Estimates from a network trained on simulations (not calculations):

Calculations on Hf3Ni on amorphous ZrO2 with ML-r²SCAN (remark: a learned potential made the glass) yield an unrelaxed work of separation of 4.28 J/m².
Calculations on the W₃N–a-SiO₂ interface with ML-r²SCAN (remark: a learned potential made the glass) yield an unrelaxed work of separation of 1.23 J/m².
With ML-r²SCAN, we obtain for the InZn–a-ZrO₂ interface, with 2 interfacial O atoms per nm² (remark: a learned potential made the glass) an unrelaxed work of separation of 1.83 J/m².
Calculations on the Ru₃Ti–a-HfO₂ interface with ML-r²SCAN (remark: a learned potential made the glass) yield an unrelaxed work of separation of 2.72 J/m².
Calculations on Ag3Sn on amorphous Al2O3 with 4.5 O/nm² between them with ML-r²SCAN (remark: a learned potential made the glass) yield an unrelaxed work of separation of 2.40 J/m².
With ML-r²SCAN, we obtain for the LaTc–a-ZrO₂ interface (remark: a learned potential made the glass) an unrelaxed work of separation of 3.14 J/m².
With ML-r²SCAN, we obtain for the largely disordered ReZr–a-HfO₂ interface, with 7 interfacial O atoms per nm² (remark: a learned potential made the glass) an unrelaxed work of separation of 3.67 J/m².
Calculations on the Mo₃W–a-Al₂O₃ interface, with 7 interfacial O atoms per nm² with ML-r²SCAN (remark: a learned potential made the glass) yield an unrelaxed work of separation of 1.93 J/m².
With ML-r²SCAN, we obtain for crystalline W3Cr on amorphous Al2O3 (remark: a learned potential made the glass) an unrelaxed work of separation of 2.43 J/m².
Calculations on the Zr₃Pd–a-SiO₂ interface with ML-r²SCAN (remark: a learned potential made the glass) yield an unrelaxed work of separation of 2.71 J/m².
With ML-r²SCAN, we obtain for Sb3Ni on amorphous SiO2 (remark: a learned potential made the glass) an unrelaxed work of separation of 0.04 J/m².
Calculations on the Au₃Pd–a-SiO₂ interface with ML-r²SCAN (remark: a learned potential made the glass) yield an unrelaxed work of separation of 0.11 J/m².
With ML-r²SCAN, we obtain for crystalline NbTaC2 on amorphous HfO2 with 2 O/nm² between them (remark: a learned potential made the glass) an unrelaxed work of separation of 3.49 J/m².
Calculations on the BaGa–a-Al₂O₃ interface with ML-r²SCAN (remark: a learned potential made the glass) yield an unrelaxed work of separation of 1.90 J/m².
Calculations on the Ni₃Mo–a-HfO₂ interface, with 7 interfacial O atoms per nm² with ML-r²SCAN (remark: a learned potential made the glass) yield an unrelaxed work of separation of 2.75 J/m².
Calculations on the largely disordered Au₃Pb–a-Al₂O₃ interface, with 2 interfacial O atoms per nm² with ML-r²SCAN (remark: a learned potential made the glass) yield an unrelaxed work of separation of 1.49 J/m².
Calculations on the Lu₃Si–a-ZrO₂ interface with ML-r²SCAN (remark: a learned potential made the glass) yield an unrelaxed work of separation of 4.55 J/m².
Calculations on the W₃Be–a-HfO₂ interface, with 4.5 interfacial O atoms per nm² with ML-r²SCAN (remark: a learned potential made the glass) yield an unrelaxed work of separation of 3.24 J/m².
With ML-r²SCAN, we obtain for the AuW–a-ZrO₂ interface, with 7 interfacial O atoms per nm² (remark: a learned potential made the glass) an unrelaxed work of separation of 2.73 J/m².
With ML-r²SCAN, we obtain for crystalline Nb3HfC4 on amorphous Al2O3 (remark: a learned potential made the glass) an unrelaxed work of separation of 1.28 J/m².
With ML-r²SCAN, we obtain for CoY on amorphous ZrO2 (remark: a learned potential made the glass) an unrelaxed work of separation of 3.59 J/m².
With ML-r²SCAN, we obtain for the crystalline V₃Cu–a-HfO₂ interface, with 2 interfacial O atoms per nm² (remark: a learned potential made the glass) an unrelaxed work of separation of 3.45 J/m².
With ML-r²SCAN, we obtain for the RuBe–a-Al₂O₃ interface (remark: a learned potential made the glass) an unrelaxed work of separation of 2.40 J/m².
Calculations on the Pb₃Zn–a-Al₂O₃ interface, with 4.5 interfacial O atoms per nm² with ML-r²SCAN (remark: a learned potential made the glass) yield an unrelaxed work of separation of 2.20 J/m².
Calculations on the Cu₃Ta–a-ZrO₂ interface with ML-r²SCAN (remark: a learned potential made the glass) yield an unrelaxed work of separation of 1.55 J/m².
Calculations on the BaTa–a-HfSiO₄ interface with ML-r²SCAN (remark: a learned potential made the glass) yield an unrelaxed work of separation of 2.29 J/m².
Calculations on the crystalline Hf₃TiN₄–a-HfO₂ interface, with 4.5 interfacial O atoms per nm² with ML-r²SCAN (remark: a learned potential made the glass) yield an unrelaxed work of separation of 5.34 J/m².
With ML-r²SCAN, we obtain for Pt3Pd on amorphous ZrO2 with 7 O/nm² between them (remark: a learned potential made the glass) an unrelaxed work of separation of 2.00 J/m².
With ML-r²SCAN, we obtain for the crystalline NbZr–a-HfSiO₄ interface, with 2 interfacial O atoms per nm² (remark: a learned potential made the glass) an unrelaxed work of separation of 2.38 J/m².
Calculations on the crystalline HfAlN₂–a-Al₂O₃ interface, with 7 interfacial O atoms per nm² with ML-r²SCAN (remark: a learned potential made the glass) yield an unrelaxed work of separation of 4.58 J/m².
Calculations on the CrIr–a-ZrO₂ interface, with 4.5 interfacial O atoms per nm² with ML-r²SCAN (remark: a learned potential made the glass) yield an unrelaxed work of separation of 2.98 J/m².